amorphous B0.72W0.18La0.1O1.77 by ML-r2SCAN with HSE06's shift (remark: a learned potential made the glass; this method failed a lab check) => predicted Tauc gap 4.63 eV
orthorhombic MgAl2S4 (space group Pnma), phosphorus substitutional on sulfur (P_S), in the growth that favours it most by ML-r2SCAN with HSE06 band edges (remark: further charges may be stable) => defect formation energy with E_F halfway between the VBM and CBM 1.30 eV